Approximate values from a learned model for real and hypothetical materials:

With ML-r²SCAN+rVV10 with HSE06 band edges, we obtain for a film of AlP (110) [F-43m] on MgI2 (0001) [P-3m1] a conduction band step from the substrate to the film of -1.32 eV.
With ML-r²SCAN+rVV10 with HSE06 band edges, we obtain for a film of NbFeSb (110) [F-43m] on Cu3TaSe4 (110) [P-43m] a conduction band step from the substrate to the film of -0.36 eV.
With ML-r²SCAN+rVV10 with HSE06 band edges, we obtain for a film of YOF (0001) [R-3m] on RbLaSe2 (0001) [R-3m] a conduction band step from the substrate to the film of -1.03 eV.
With ML-r²SCAN+rVV10 with HSE06 band edges, we obtain for a film of Rh2S3 (001) [Pbcn] on CuGaS2 (101) [I-42d], coincidence cell 2 a conduction band step from the substrate to the film of -0.95 eV.
With ML-r²SCAN+rVV10 with HSE06 band edges, we obtain for a film of Ca3WO6 (10-1) [P2_1/c] on Ta3N5 (110) [Cmcm], coincidence cell 2 a conduction band step from the substrate to the film of 0.32 eV.
With ML-r²SCAN+rVV10 with HSE06 band edges, we obtain for a film of GaGeTe (0001) [R-3m] on BaTiO3 (100) [Amm2], coincidence cell 4 a conduction band step from the substrate to the film of -0.28 eV.
With ML-r²SCAN+rVV10 with HSE06 band edges, we obtain for Pnma YCrO3(110) on P3121 AlPO4(10-10) a conduction band step from the substrate to the film of -0.09 eV.
With ML-r²SCAN+rVV10 with HSE06 band edges, we obtain for P-3m1 SrMg2Bi2(10-11) on Fm-3m SnF3(100) a conduction band step from the substrate to the film of 0.49 eV.